| Crystal | Method | Remark | ΦBp [eV] |
|---|---|---|---|
| AlGaN₂(0001) with a LaGa₂ overlayer | ML-r2SCAN with HSE06 band edges | this method failed a lab check | 2.97 |
| Ge(110) with a Sc overlayer | ML-r2SCAN with HSE06 band edges | this method failed a lab check | 0.22 |
| β-Ga₂O₃(001) with a Ca₅Ge₃ overlayer | ML-r2SCAN with HSE06 band edges | this method failed a lab check | 4.21 |
| GaN(101̄0) with a TiB overlayer | ML-r2SCAN with HSE06 band edges | this method failed a lab check | 2.42 |
| ZnTe(110) with a ZrNi overlayer | ML-r2SCAN with HSE06 band edges | this method failed a lab check | 1.07 |
| 4H-SiC(0001) with a Lu overlayer | ML-r2SCAN with HSE06 band edges | this method failed a lab check | 1.88 |
| Si(111) with an YGa₆ overlayer | ML-r2SCAN with HSE06 band edges | this method failed a lab check | 0.73 |
| F-terminated diamond(001) with a NbH₂ overlayer | ML-r2SCAN with HSE06 band edges | this method failed a lab check | 4.38 |